Properties predicted by machine learning for materials that may not exist (not calculations)

When an In0.5Al0.4375Ga0.0625As/In0.1875Al0.25Ga0.5625As0.3125Sb0.6875 heterostructure on a (001) In0.8125Al0.1875As substrate is calculated with ML-HSE06+SOC (remark: this method failed a lab check), the conduction band offset Ec(In0.1875Al0.25Ga0.5625As0.3125Sb0.6875) − Ec(In0.5Al0.4375Ga0.0625As) is 0.31 eV.

When In0.4375Ga0.5625Sb/GaP on InP(001) is calculated with ML-HSE06+SOC (remark: this method failed a lab check), the conduction band offset Ec(GaP) − Ec(In0.4375Ga0.5625Sb) is -0.26 eV.

We ran ML-HSE06+SOC on an Al0.1875Ga0.8125As0.3125P0.6875/AlAsP (P content 43.75%) heterostructure on a (001) In0.3125Ga0.6875P substrate (remark: this method failed a lab check) and found that its conduction band offset Ec(AlAs0.5625P0.4375) − Ec(Al0.1875Ga0.8125As0.3125P0.6875) is -0.31 eV.

We ran ML-HSE06+SOC on In0.3125Ga0.6875As/Al0.9375Ga0.0625Sb on InAs(001) (remark: this method failed a lab check) and found that its conduction band offset Ec(Al0.9375Ga0.0625Sb) − Ec(In0.3125Ga0.6875As) is 1.27 eV.

When a GaAsSb (Sb content 81.25%)/In0.875Ga0.125As0.4375P0.5625 heterostructure on a (001) GaAs substrate is calculated with ML-HSE06+SOC (remark: this method failed a lab check), the conduction band offset Ec(In0.875Ga0.125As0.4375P0.5625) − Ec(GaAs0.1875Sb0.8125) is -0.47 eV.

When HgSe/AlAs0.0625Sb0.9375 on InP(001) is calculated with ML-HSE06+SOC (remark: this method failed a lab check), the conduction band offset Ec(AlAs0.0625Sb0.9375) − Ec(HgSe) is 1.49 eV.

We ran ML-HSE06+SOC on an InGaAs (In content 50%)/In0.625Al0.375As0.625P0.375 heterostructure on a (110) InAs substrate (remark: this method failed a lab check) and found that its conduction band offset Ec(In0.625Al0.375As0.625P0.375) − Ec(In0.5Ga0.5As) is 0.50 eV.

When ZnSe0.6875Te0.3125/In0.0625Al0.9375As on GaP(001) is calculated with ML-HSE06+SOC (remark: this method failed a lab check), the conduction band offset Ec(In0.0625Al0.9375As) − Ec(ZnSe0.6875Te0.3125) is -0.28 eV.